Estimates, from a fitted model

Columns: ML-estimated band gap [eV]; ML-estimated elastic modulus E [GPa]; ML-estimated formation energy [eV/atom]; ML-estimated compression modulus [GPa]
Ga₀.₈In₀.₂S is 2.37 51 -0.91 36.1
Ho2 P1 Rb1 Te7 is 0.99 31.4 -0.93 22.8
Mo3 Ni2 S8 is 0.58 120 -0.76 81
SrHo2Te4 is 1.52 54 -1.68 42.4
Ho₂Cd₀.₁Hg₀.₉O₄ is 3.46 123 -2.97 129
K₃.₉Rb₀.₁ZnAs₂ is 1.38 19.2 -0.55 16.9
Zn₀.₅₅S₀.₄₉Ga₀.₄₅P₀.₅₁ is 2.60 112 -0.76 80
In4 S3 Se3 is 1.85 38.4 -0.67 32.6